Properties predicted by machine learning for known or invented materials (not first-principles results).

TiN(100)/monolayer MoSi2N4 contact | ML-r²SCAN+rVV10 | work of adhesion W_adh for rigid separation 0.5 J/m²
Bi4As2Se3 (P-3m1), interstitial H | an ML model of the study of a defect (r²SCAN+rVV10, against HSE06's band edges) (remark: further charges may be stable) | formation energy of the defect with the Fermi level at mid-gap, under growth conditions that favour it 0.9 eV
C (carbon) (P63/mmc, #194), Si in dilute solid solution | ML-r²SCAN+rVV10 | solution enthalpy referenced to the pure solute element 4.6 eV
M-type hexaferrite Fe12CaO19 | ML-DFT-r2SCAN | conduction-band effective mass 3 mₑ
SrY2PdO6 (C2) | ML-PBEsol+U | optical dielectric constant 5.4
Zn2CdK2S4 (C2/m, #12) | ML-DFT-r2SCAN | formation energy from the elements -1.1 eV/atom
La4Mn2Cu3Ge8Pt3(210) (P-4m2, #115) | ML-BEEF-vdW, on RPBE's structures | adsorption energy ΔE_O calculated with the BEEF-vdW functional -1.1 eV
Bi2O5Te (Aem2, #39), F-for-O substitution (F_O), under the most favorable growth conditions for the defect | ML-r²SCAN+rVV10 with HSE06 band edges (remark: further charges may be stable) | defect formation enthalpy with the Fermi energy at midgap -0.3 eV